Approximate values from a learned model for materials that may not exist (not first-principles results)

[ML-r²SCAN with HSE06 band edges] K2LiTa3O9 (space group Pbam), As on Ta's site (remark: further charges may be stable): transition level above valence band (0/-1) = 3.15 eV
[ML-r²SCAN+rVV10] BaSrRu2Si2 (space group P4mm): formation energy = -0.61 eV/atom
[ML-r²SCAN with HSE06's shift] amorphous Zr53Al25Ta22 oxide (remark: a learned potential made the glass; this method failed a lab check): estimated Tauc gap = 4.98 eV
[ML-PBE0] AlN (space group P63mc), Ti on Al's site (remark: further charges may be stable): transition level above valence band (+1/0) = 3.85 eV
[ML-r²SCAN+rVV10] K2Na2Ca3Mg3Br16 (space group No. 12): electron effective mass = 0.39 m_e
[ML-r²SCAN+rVV10] double-layer HfTeS4 (remark: this method failed a lab check): work of separation = 0.256 J/m²
[ML-DFT-HSE06] K7Na14Ni17MoO34 (space group No. 121): electronic permittivity = 3.88
[ML-r²SCAN+rVV10] Ti-ended PbTiO3 (100) (tetragonal perovskite type) covered by RuAl (110) (remark: this method failed a lab check): work of separation = 1.73 J/m²